crystal & symmetry & functional & result \\
\hline
BaPdCuGa2 & P4/nmm & ML-r2SCAN meta-GGA & C33 78 GPa \\
C17H20AlNS & No. 2 & ML-r2SCAN+rVV10 & band gap pressure coefficient -91 meV/GPa \\